ML-r2SCAN, from the Fermi surface predicts that Co6TeSn in Cmm2, No. 35 has a directionally averaged Drude plasma energy of 3.77 eV. ML-r2SCAN predicts that the (10-1) surface of AlBN2 in P21, No. 4 has a VBM depth below vacuum of 5.71 eV. ML-r2SCAN on a learned potential's paths predicts that Ag migration by the interstitial mechanism in AgAlO2 in R-3m (charge: 1, path: the easiest) has a barrier height for migration of 0.13 eV. ML-r2SCAN predicts that Zr3Nb2SiSn11Au6 in P1, No. 1 has a predicted band gap E_g of 0.00 eV. ML-r2SCAN predicts that Pr2Mn3Co7 in R3m, No. 160 (remark: 4f levels left out) has a predicted band gap E_g of 0.00 eV. ML-r2SCAN predicts that germanium in copper at 800 K has a segregation free energy at grain boundaries (ΔF_seg) of -0.38 eV. ML-r2SCAN on a learned potential's paths gives Al migration by the vacancy mechanism in Al7GaAs8 in F-43m (charge: 3, path: the easiest) a barrier height for migration of 1.93 eV. ML-r2SCAN+rVV10 gives a neutral O monovacancy in Tl6Mn2O7 in P-3, No. 147 (O-rich) an energy of formation of 3.08 eV.